GST(0001) (P-3m1) covered by Ba2ZrS4(001) (I4/mmm) by ML-r²SCAN+rVV10 => closest atomic contact across the interface 3.5 Å
Ho2O2Se(01-11) (P-3m1) covered by SrTiN2(001) (P4/nmm) by ML-r²SCAN+rVV10 => closest atomic contact across the interface 2.4 Å
Fm-3m PbF2(110) on P3221 SiO2(10-10) by ML-r²SCAN+rVV10 => closest atomic contact across the interface 1.6 Å
F-43m AlP(111)A on Fm-3m ScB12(100) by ML-r²SCAN+rVV10 => closest atomic contact across the interface 2.0 Å
La2Pd2O5(100) (P4_2/m) covered by NdGa2(0001) (P6/mmm) by ML-r²SCAN+rVV10 => closest atomic contact across the interface 2.2 Å
vanadium diboride (10-11) (P6/mmm) covered by HoTl(100) (Pm-3m) by ML-r²SCAN+rVV10 => closest atomic contact across the interface 2.4 Å
niobium ditelluride (20-1) (C2/m) covered by magnesium oxide (100) (Fm-3m) by ML-r²SCAN+rVV10 => closest atomic contact across the interface 3.2 Å
tantalum dioxide (110) (P4_2/mnm) covered by barium stannate (110) (Pm-3m) by ML-r²SCAN+rVV10 => closest atomic contact across the interface 1.9 Å
germanium dioxide (100) (P4_2/mnm) covered by palladium thiophosphate (0001) (P-3m1), lattice match 2 by ML-r²SCAN+rVV10 => closest atomic contact across the interface 3.1 Å
lanthanum oxide (110) (Ia-3) covered by cadmium chloride (0001) (R-3m) by ML-r²SCAN+rVV10 => closest atomic contact across the interface 3.1 Å
ruthenium aluminide (100) (Pm-3m) covered by Ti2GaN(0001) (P6_3/mmc) by ML-r²SCAN+rVV10 => closest atomic contact across the interface 2.4 Å
lanthanum oxysulfide (0001) (P-3m1) covered by tantalum diboride (10-11) (P6/mmm) by ML-r²SCAN+rVV10 => closest atomic contact across the interface 1.7 Å